Surrogate-model predictions

Calculations on a single Ga atom replacing Si next to a single Si vacancy in hafnon (HfSiO4) with ML-HSE06 (remark: shallow levels aren't counted) yield a ε(-2/-5) referenced to the valence band edge of 3.41 eV.
With ML-predicted r2SCAN, we obtain for migration of interstitial Ga in Si2N2O (Cmc21) (orthorhombic, charge +3) a rate-limiting migration barrier of 0.71 eV.
With surrogate HSE06, we obtain for a complex of interstitial F and a Mn atom at an interstitial site in zinc-blende SiGe (an ordered alloy) a binding energy (positive if they attract) (Fermi level at the valence band's top) of 0.29 eV.
With ML-HSE06, we obtain for substitutional yttrium on the zinc sublattice next to a Fe_i interstitial in zinc-blende ZnSe (F-43m) (remark: shallow levels aren't counted) a transition level above valence band (+3/+2) of 0.08 eV.
Calculations on substitutional Ag on the C site paired with an extra Cr atom between lattice sites at nearest-neighbour distance in 4H-SiC with ML-HSE06 (remark: shallow levels aren't counted) yield a position of the 0/-1 level above the VBM of 1.91 eV.
With ML-predicted HSE06, we obtain for the S_N-Cr_i complex in BN (F-43m) a binding energy in the neutral charge state of 1.89 eV.
Calculations on substitutional Be on the Ga site with a single La atom replacing In as its nearest neighbour in crystalline InGaZnO4, with Ga and Zn ordered in rows with estimated HSE06 (remark: shallow levels aren't counted) yield a 0/-1 thermodynamic level (from VBM) of 0.89 eV.
With surrogate HSE06, we obtain for the As_Ga substitutional defect next to an interstitial Li atom in zinc-blende GaP (F-43m) (remark: shallow levels aren't counted) a transition level above valence band (+3/+2) of 0.35 eV.
With ML-r2SCAN, we obtain for vacancy-mediated Ta_Zn (V_Zn partner) [+1] in ZnTe (zinc-blende) an activation energy for migration of 1.58 eV.
With surrogate r2SCAN, we obtain for Te on interstitial sites, q = 0 in Cu2O (cuprite) a hopping barrier for long-range diffusion of 0.43 eV.
Calculations on In at a site normally held by Hf immediately neighbouring one Cr atom in an interstitial position in monoclinic HfO2 with ML-HSE06 (remark: shallow levels aren't counted) yield a transition level above valence band (-1/-2) of 5.07 eV.
With ML-predicted HSE06, we obtain for Al on Zr's site next to C on Zr's site in monoclinic ZrO2 (remark: shallow levels aren't counted) a transition level above valence band (+1/0) of 0.89 eV.
Calculations on the Sb monovacancy adjacent to Nb on the Ga sublattice in zinc-blende GaSb (F-43m) with estimated HSE06 yield a neutral complex dissociation energy of 0.56 eV.
Calculations on a Ga_O substitution paired with a H interstitial in HfZrO4 (Pc) (an ordered alloy) with estimated HSE06 (remark: shallow levels aren't counted) yield a -1/-2 level, VBM-referenced of 4.08 eV.
Calculations on the nearest-neighbour pair of substitutional N on the As site and N at an interstitial site in B3 AlAs with ML-predicted HSE06 yield a binding energy with pair and constituents neutral of 0.8 eV.
Calculations on a nearest-neighbor pair of a sulfur atom occupying an oxygen site and beryllium substituting for silicon in α-quartz SiO2 (P3221) with ML-estimated HSE06 yield a binding energy associated with Be_Si(-1) + S_O(0) → Be_Si–S_O(-1) of 2.33 eV.
Calculations on Li on Cd's site next to interstitial C in zinc-blende CdTe (F-43m) with estimated HSE06 yield a neutral-state association energy of 1.12 eV.
Calculations on Al at a site normally held by Ti directly beside one C atom in an interstitial position in anatase TiO2 with ML-predicted HSE06 (remark: shallow levels aren't counted) yield a transition level above valence band (0/-1) of 3.65 eV.
Calculations on Zn substituting for Al immediately neighbouring an interstitial Mn atom in wurtzite AlN (P63mc) with ML-HSE06 yield a binding energy (positive if they attract) (Zn_Al(-1) + Mn_i(+2) → Zn_Al–Mn_i(+1)) of 1.69 eV.
Calculations on the Ba_Ti-Fe_i complex in antiferrodistortive SrTiO3 with estimated HSE06 (remark: shallow levels aren't counted) yield a thermodynamic charge transition level (+2/+1) from the valence band of 1.3 eV.
With ML-estimated HSE06, we obtain for one Mo atom in place of a host In atom next to Sr on the In sublattice in bixbyite In2O3 (Ia-3) an energy gain upon Mo_In(+3) + Sr_In(-1) → Mo_In–Sr_In(+2) of 1.35 eV.
With ML-estimated HSE06, we obtain for the H interstitial in the first coordination shell of Nb on the Ca sublattice in fluorite CaF2 an association energy for Nb_Ca(+1) + H_i(0) → Nb_Ca–H_i(+1) of 1.42 eV.
With surrogate r2SCAN, we obtain for Cu(i) with charge +2 in bixbyite Y2O3 a kinetic barrier to long-range diffusion of 1.07 eV.
With ML-estimated HSE06, we obtain for the 1NN complex of one Sn atom in place of a host Ge atom with Ni at an interstitial site in rutile GeO2 a pair binding energy at total charge 0 of 0.15 eV.